{"formula": "1L-PtSe₂ on a CuZn(110) electrode", "xc": "ML-r2SCAN+rVV10", "energy per unit area to separate the interface into unrelaxed slabs [J m⁻²]": 0.92}
{"formula": "rhombohedral Zn₅OSe₄", "sg": "R3m, No. 160", "xc": "ML-r²SCAN", "optical permittivity ε_opt": 6.33}
{"formula": "largely disordered BeSr/amorphous ZrO₂ interface, interfacial oxygen 4.5 nm⁻²", "xc": "ML-r²SCAN", "remark": "a learned potential made the glass", "work per unit area to separate the interface without relaxation [J m⁻²]": 3.65}
{"formula": "Sc₂Pt contact on c-BN(110)", "xc": "ML-r²SCAN", "interfacial energy [J m⁻²]": 2.19}
{"formula": "Nd2ZnO4", "sg": "P42/ncm", "case": "(001) surface", "xc": "ML-r²SCAN", "surface formation energy [J m⁻²]": 1.09}
{"formula": "Zn0.125Cd0.875S/In0.6875Al0.125Ga0.1875As0.5P0.5 on InP(001)", "xc": "ML-HSE06 + spin-orbit coupling", "remark": "this method failed a lab check", "band offset VBM(first layer) − VBM(second layer) [eV]": -1.09}
{"formula": "interface between Cu₃Au(111) and MnP-structured PtSi(111)", "xc": "ML-r2SCAN+rVV10", "remark": "this method failed a lab check", "work of separation [J m⁻²]": 2.63}
{"formula": "β-InI₃O₉", "xc": "ML-r2SCAN and r2SCAN+rVV10", "static dielectric constant": 11.1}
{"formula": "1L-WSi₂N₄ on a Nb(100) electrode", "xc": "ML-r2SCAN+rVV10 with HSE06 band edges", "remark": "this method failed a lab check", "n-type SBH [eV]": 0.24}
{"formula": "Ti₃GeC₂ MAX phase (11-22)", "xc": "ML-r²SCAN", "surface formation energy [J m⁻²]": 2.22}
{"formula": "monoclinic CrRbCl₂O₇ (110)", "sg": "P2₁/c, No. 14", "case": "from the bulk band edges", "xc": "ML-r2SCAN+U", "E_vac − E_VBM [eV]": 6.70}
{"formula": "triclinic Si₂H₇InO₈S", "sg": "P-1, No. 2", "xc": "ML-r2SCAN+rVV10 and HSE06", "static dielectric constant": 5.41}